These calculated values have been blurred a little, so none is exact

{"formula": "h-BN", "sg": "P63/mmc", "case": "N on B's site next to a vacancy of B", "xc": "approximate HSE06", "remark": "N_B–v_B(+3) can rearrange into a lower defect; a lower state of N_B–v_B(+3) may be missing; N_B–v_B(+3) may not be converged; N_B(+2) may not be converged; v_B can rearrange into a lower defect", "Eb for EF at the VBM (positive = bound) [eV]": 4.38}
{"formula": "rutile GeO2", "case": "Si_Ge–V_Ge", "xc": "approximate HSE06", "remark": "Si_Ge–v_Ge can rearrange into a lower defect; v_Ge can rearrange into a lower defect", "Eb for EF at midgap (positive = bound) [eV]": 0.2}
{"formula": "hafnon (HfSiO4)", "case": "F_O–N_O", "xc": "approximate HSE06", "remark": "F_O–N_O(+5) may not be converged; the host may rearrange around F_O–N_O(+5)", "Eb for F_O^{+} + N_O^{4+} ⇌ (F_O-N_O)^{5+} (positive = bound) [eV]": -1.6}
{"formula": "zinc-blende SiC", "case": "N_C–H_i", "xc": "approximate HSE06", "Eb for EF at the VBM (positive = bound) [eV]": -0.73}